According to ML-r2SCAN+rVV10 with HSE06 band edges, the H_i defect in Ge6Te2SeS3 [Cmcm] (remark: further charges may be stable) has a transition level above valence band (+1/0) of 0.28 eV.

According to ML-r2SCAN+rVV10 with HSE06 band edges, the F_S defect in RbDyS2 [R-3m] (remark: further charges may be stable; 4f levels left out) has a transition level above valence band (+1/0) of 3.16 eV.

At the ML-r2SCAN with HSE06 band edges level, the Va_N defect in HfZnN2 [Pmc21] (remark: further charges may be stable) shows a transition level above valence band (+1/0) of 2.65 eV.

At the ML-HSE06 hybrid DFT level, the F_O defect in MgCa3O4 [Cm] (remark: further charges may be stable) shows a transition level above valence band (+1/0) of 4.74 eV.

At the ML-r2SCAN+rVV10 with HSE06 band edges level, interstitial H in In4As3P [Pmm2] (remark: further charges may be stable) shows a transition level above valence band (+1/0) of 0.64 eV.

At the ML-DD-RSH-CAM level, the Va_P defect in BeCdAg2Ge2P11 [P21] (remark: further charges may be stable) shows a transition level above valence band (+1/0) of 0.40 eV.

According to ML-HSE06 hybrid DFT, the C_N defect in ordered Ga0.25Al0.75N [Pmn21] (remark: further charges may be stable) has a transition level above valence band (+1/0) of 0.64 eV.

According to ML-HSE06 hybrid DFT, the Cd_Cu defect in Cu2CdOS4 [Pmn21] (remark: further charges may be stable) has a transition level above valence band (+1/0) of 1.39 eV.

At the ML-r2SCAN with HSE06 band edges level, the H_i defect in Pa3Rh3Sb4 [I-43d] (remark: further charges may be stable) shows a transition level above valence band (+1/0) of 0.63 eV.

At the ML-DD-RSH-CAM level, the Va_As defect in CaZnSi2As4 [I-4] (remark: further charges may be stable) shows a transition level above valence band (+1/0) of 0.53 eV.

At the ML-HSE06 hybrid DFT level, the B_i defect in B3AlSb4 [I-42m] (remark: further charges may be stable) shows a transition level above valence band (+1/0) of 0.37 eV.

According to ML-r2SCAN with HSE06 band edges, the Mg_i defect in ordered BeSe0.2S0.8 [I-4m2] (remark: further charges may be stable) has a transition level above valence band (+1/0) of 3.20 eV.